Q: What does ML-DFT (r2SCAN) give for CrLiRbO4 in P31c?
A: The electronic permittivity is 2.7.

Q: What does ML-r2SCAN+rVV10 give for PbSr2TeO6 in R3?
A: The shear modulus is 30 GPa.

Q: What does ML-r2SCAN with hybrid band edges give for Ti2Y2O7 in contact with GaN (remark: a learned potential made the glass; this method failed a lab check)?
A: The electron barrier is 1.1 eV.

Task: estimate the ML-r2SCAN with hybrid band edges result for Si0.9Al0.1N1.3 in contact with Ge (remark: a learned potential made the glass; this method failed a lab check).
Answer: electron barrier 2.4 eV

Task: estimate the ML-RPBE result for the (110) surface of La4SnTe3 in Pm-3m.
Answer: adsorption energy of O by RPBE -1.6 eV

Q: What does ML-r2SCAN+rVV10 with HSE06 band edges give for the Sr self-interstitial (Sr_i) in Mg2SrP2 in P-3m1 (remark: further charges may be stable)?
A: The transition level above valence band (+1/0) is 2.1 eV.

Q: What does ML-r2SCAN with HSE06 band edges give for the interface between Nb5Si3 and β-Ga2O3(100) (remark: this method failed a lab check)?
A: The electron barrier is 0.4 eV.

Task: estimate the ML model of a dielectric-dependent hybrid + spin-orbit coupling result for the BaSnxTi1−xO3 (x = 0.25)–Sr0.5Pb0.5Zr0.5Hf0.5O3 heterointerface grown on BaSn0.25Ti0.75O3(001) (remark: this method failed a lab check).
Answer: electron barrier from the first layer into the second 1.5 eV